Q: What does an ML model of a dielectric-dependent hybrid+SOC give for the SrSnO₃–BaₓPb₁₋ₓSnO₃ (x = 0.5) heterointerface grown on SrZr₀.₅Ti₀.₅O₃(001) (remark: this method failed a lab check)?
A: The CBO (Ba₀.₅Pb₀.₅SnO₃ − SrSnO₃) is -0.55 eV.

Q: What does an ML model of a dielectric-dependent hybrid+SOC give for the Y₀.₅Bi₀.₅Al₀.₅Lu₀.₅O₃–YₓBi₁₋ₓScO₃ (x = 0.5) heterointerface grown on CaSnO₃(001) (remark: this method failed a lab check)?
A: The CBO (Y₀.₅Bi₀.₅ScO₃ − Y₀.₅Bi₀.₅Al₀.₅Lu₀.₅O₃) is 0.09 eV.

Q: What does an ML model of a dielectric-dependent hybrid+SOC give for β-Al1.25In0.5Ga0.25O3/β-AlIn0.25Ga0.75O3 on β-Al1.25Ga0.75O3(001) (remark: this method failed a lab check)?
A: The CBO (β-AlIn₀.₂₅Ga₀.₇₅O₃ − β-Al₁.₂₅In₀.₅Ga₀.₂₅O₃) is 0.18 eV.

Q: What does an ML model of a dielectric-dependent hybrid+SOC give for the CaZrO₃–Sr₀.₅Pb₀.₅Sn₀.₂₅Ti₀.₇₅O₃ heterointerface grown on SrTiO₃(001) (remark: this method failed a lab check)?
A: The CBO (Sr₀.₅Pb₀.₅Sn₀.₂₅Ti₀.₇₅O₃ − CaZrO₃) is -2.14 eV.

Task: estimate the ML model of a dielectric-dependent hybrid+SOC result for the NaSbO₃–LaInO₃ heterointerface grown on PrScO₃(001) (remark: this method failed a lab check).
Answer: CBO (LaInO₃ − NaSbO₃) 2.85 eV

Task: estimate the ML model of a dielectric-dependent hybrid+SOC result for the KNbO₃–PbZrₓTi₁₋ₓO₃ (x = 0.75) heterointerface grown on KTa₀.₂₅Nb₀.₇₅O₃(001) (remark: this method failed a lab check).
Answer: CBO (PbZr₀.₇₅Ti₀.₂₅O₃ − KNbO₃) 1.10 eV

Task: estimate the ML model of a dielectric-dependent hybrid+SOC result for the LaₓBi₁₋ₓInO₃ (x = 0.5)–YₓBi₁₋ₓScO₃ (x = 0.5) heterointerface grown on SrTiO₃(001) (remark: this method failed a lab check).
Answer: CBO (Y₀.₅Bi₀.₅ScO₃ − La₀.₅Bi₀.₅InO₃) 0.32 eV

Task: estimate the ML model of a dielectric-dependent hybrid+SOC result for the KNbO₃–Ca₀.₅Pb₀.₅Hf₀.₂₅Ge₀.₇₅O₃ heterointerface grown on SrTiO₃(001) (remark: this method failed a lab check).
Answer: CBO (Ca₀.₅Pb₀.₅Hf₀.₂₅Ge₀.₇₅O₃ − KNbO₃) 1.68 eV

Task: estimate the ML model of a dielectric-dependent hybrid+SOC result for the β-(AlₓIn₁₋ₓ)₂O₃ (x = 0.75)–β-Al₀.₂₅In₀.₂₅Ga₁.₅O₃ heterointerface grown on β-Al₀.₇₅In₀.₂₅GaO₃(001) (remark: this method failed a lab check).
Answer: CBO (β-Al₀.₂₅In₀.₂₅Ga₁.₅O₃ − β-Al₁.₅In₀.₅O₃) -0.78 eV

Task: estimate the ML model of a dielectric-dependent hybrid+SOC result for the β-Al₀.₂₅In₀.₂₅Ga₁.₅O₃–β-Al₁.₂₅In₀.₅Ga₀.₂₅O₃ heterointerface grown on β-Al₁.₂₅Ga₀.₇₅O₃(001) (remark: this method failed a lab check).
Answer: CBO (β-Al₁.₂₅In₀.₅Ga₀.₂₅O₃ − β-Al₀.₂₅In₀.₂₅Ga₁.₅O₃) 0.40 eV

Q: What does an ML model of a dielectric-dependent hybrid+SOC give for the AgNbO₃–LaGaO₃ heterointerface grown on CaTiO₃(001) (remark: this method failed a lab check)?
A: The CBO (LaGaO₃ − AgNbO₃) is 2.68 eV.

Task: estimate the ML model of a dielectric-dependent hybrid+SOC result for the KTaₓNb₁₋ₓO₃ (x = 0.5)–KNbO₃ heterointerface grown on SrSnO₃(001) (remark: this method failed a lab check).
Answer: CBO (KNbO₃ − KTa₀.₅Nb₀.₅O₃) -0.28 eV